# Neural-network predictions for known or invented materials (not simulated directly)

ML-r2SCAN+rVV10 run on InTbIBr₃ [Cc], (100) surface plane finished: surface energy per unit area = 0.2 J m⁻²
ML-r²SCAN run on VRbN₂ [C2/c], Rb–V antisite pair, charge: 0 finished: antisite pair formation energy (nearby sites) = 6.0 eV
ML-r2SCAN+U run on Sr3CaMn2O8 [P4mm], (110) surface, from the bulk band edges finished: E_vac − E_VBM = 5.9 eV
ML-r²SCAN run on Hf₃Sc₃GeN₈ [P4mm] finished: predicted E_gap = 0.0 eV
ML-r2SCAN+rVV10 run on Sr₀.₈₉Zr₀.₁₁O₁.₁₁ glass (remark: a learned potential made the glass) finished: E_form = -3.0 eV atom⁻¹
ML-r2SCAN+rVV10 run on interface between Hf(0001) and PbO(001) (remark: this method failed a lab check) finished: work of interfacial separation per unit area = 1.0 J m⁻²
ML-r²SCAN run on Ru₃Zr₂Si₄ [C2/c], (110) surface plane finished: work function φ = 4.4 eV
ML-GGA-PBEsol run on Pb₃Nb₂Ta₄O₁₈ [Pnma], (001) surface plane finished: E_vac − E_VBM = 5.9 eV